At the ML-DFT-r2SCAN level, Mn3Pt4Zn (Pmmm) shows a K_0 of 183 GPa.

According to ML-r2SCAN+rVV10, Bi4 Cs5 (C2/m, no. 12) has a shear modulus G of 6 GPa.

According to ML-r2SCAN+rVV10 with HSE06 band edges, monoclinic SrNb2O6(101) deposited on monoclinic Ca3WO6(001) has a valence-band offset (SrNb2O6 minus Ca3WO6) of -0.1 eV.

At the ML-DFT-r2SCAN level, Mo1 S2 Sc4 (Cmcm, no. 63) shows a shear modulus G of 48 GPa.

According to ML-r2SCAN+U+rVV10, MgNiCl4 (Imma) has a CBM effective mass of 6 m₀.

According to ML-DFT-r2SCAN, the Nb1 Zn3 (110) surface (Pm-3m, no. 221) has a work function φ of 4.2 eV.

According to ML-r2SCAN+rVV10 with HSE06 band edges, tetragonal BaCu2O2(100) covered by tetragonal RuO2(100) (remark: this method failed a lab check) has a Schottky barrier Φ_n of 1.9 eV.

At the ML model of a dielectric-dependent hybrid + SOC level, the LaY0.25Sc0.75O3/Ba0.5Sr0.5Zr0.25Ti0.75O3 interface on a (001) PbSnO3 substrate (remark: this method failed a lab check) shows a valence-band offset (LaSc0.75Y0.25O3 minus Ba0.5Sr0.5Zr0.25Ti0.75O3) of -0.2 eV.

According to ML-r2SCAN+rVV10 with HSE06 band edges, cubic InP(110) deposited on rhombohedral Sr3P2O8(0001) has a valence-band offset (InP minus Sr3P2O8) of 1.3 eV.

According to ML-RPBE, the Pd1 Se2 Te1 Y4 (100) surface (P2/m, no. 10) has a hydrogen adsorption energy calculated with the RPBE functional of -0.6 eV.

According to ML-r2SCAN+rVV10, the K-ended KMgF3(001)/Na(110) interface (remark: this method failed a lab check) has an interfacial work of separation of 0.2 J m⁻².

At the ML-r2SCAN+rVV10 level, SiBAlOx glass (Si:B:Al = 64:25:11) (remark: a learned potential made the glass) shows an energy of formation from the elements of -2.9 eV per atom.

At the ML-DFT-r2SCAN level, TiNi5Si (Cm) shows a formation energy from the elements of -0.4 eV per atom.

According to ML-DFT-r2SCAN, Zr3Sn on top of a-ZrO2, interfacial oxygen 2 nm⁻² (remark: a learned potential made the glass) has an unrelaxed work of separation of 3.8 J m⁻².

At the ML-r2SCAN+rVV10 level, tetragonal Ba2ZrO4(001) on top of tetragonal ZnGeAs2(110) (remark: this method failed a lab check) shows an interfacial work of separation of 0.6 J m⁻².

According to ML-DFT-r2SCAN, a Pd2Si contact on α-Ga2O3(0001) has an interfacial energy σ of 0.7 J m⁻².

According to ML-r2SCAN+rVV10, cubic BN(100) on top of cubic GaAs(110) (remark: this method failed a lab check) has an interfacial work of separation of 1.2 J m⁻².

According to ML-r2SCAN+rVV10, Cu2 Hf1 I6 (P6322, no. 182) has a hole effective mass of 1.7 m₀.

At the ML-DFT-r2SCAN level, Na2BeSiSe4 (C2) shows a formation energy from the elements of -1.0 eV per atom.

According to ML-DFT-r2SCAN, the Ca1 La1 Si1 (103) surface (I4/mmm, no. 139) has a work function φ of 2.8 eV.

At the ML-DFT-r2SCAN level, Hf1 Nb1 Se8 (P422, no. 89) shows an estimated energy band gap of 0.0 eV.

According to an ML model of a learned potential, Si-Sc-O-N glass (cation ratio Si:Sc = 93:7, N/(N+O) = 0.12) has a density of 2.4 g cm⁻³.

According to ML-DFT-r2SCAN, CaZr on amorphous HfO2 (remark: a learned potential made the glass) has an unrelaxed work of separation of 3.0 J m⁻².

At the ML-r2SCAN+rVV10 level, cubic Nb(110) on top of monoclinic HfSe3(001) (remark: this method failed a lab check) shows an interfacial work of separation of 2.6 J m⁻².

According to ML-DFT-r2SCAN, As1 La1 O4 (I41md, no. 109) (at 300 K) has an isotopically pure κ_ph of 2.7 W m-1 K-1.

At the ML-r2SCAN, quasi-harmonic to first order level, O4 Si1 Sr2 (I4/mmm, no. 139) shows a direction-averaged linear expansion coefficient α_L(300 K) computed with the r2SCAN functional of 10 ppm/K.

According to ML-DFT-r2SCAN, a Zr5Si3 contact on AlN(10-10) has an interfacial energy σ of 2.1 J m⁻².

According to ML-DFT-r2SCAN, Na2BeGe3Te6Se (P212121) has an electronic part of the relative permittivity (ε_el) of 8.

According to ML-DFT-r2SCAN, Nd6Y3Be3Ga2Co6 (R-3m) has a K_0 of 63 GPa.

At the ML-r2SCAN with HSE06 band edges level, a PtSn contact on ZnO(10-10) (remark: this method failed a lab check) shows a Schottky barrier Φ_n of 0.1 eV.

At the ML-r2SCANh level, Ga11 Mn2 O25 Rh3 (Pnma, no. 62) shows a formation energy from the elements of -1.9 eV per atom.

At the ML-DFT-r2SCAN level, a V_Ru (q = 0) center in Ru3 Th7 (P63mc, no. 186) (Ru-rich) shows a defect formation energy of 2.1 eV.